// As₃₂Rh₆S₂₁: ML-estimated E_g is 1.1 electronvolts
// Mn0.4Ge0.6: ML-estimated elastic constant C11 is 110 GPa
// TmZn0.9Cd0.1: ML-estimated elastic constant C11 is 120 GPa
// Re₂O₆.₂S₀.₈: ML-estimated E_g is 1.8 electronvolts
// LaEuF₆: ML-estimated heat of formation is -4.24 eV/atom
// Ti₀.₆₈Fe₀.₃₂: ML-estimated elastic constant C11 is 210 GPa
// InS3: ML-estimated point of fusion is 815 K
// PO: ML-estimated bulk modulus is 16.4 gigapascals